Surrogate-model predictions

We ran ML-estimated HSE on the C$_{\mathrm{O}}$–Cu$_{\mathrm{Hf}}$ complex in baddeleyite-type HfO$_{2}$ and found that its complex binding energy (> 0 is attractive) for C$_{\mathrm{O}}$′ + Cu$_{\mathrm{Hf}}$′′ ⇌ (C$_{\mathrm{O}}$–Cu$_{\mathrm{Hf}}$)′′′ is 1.24 eV.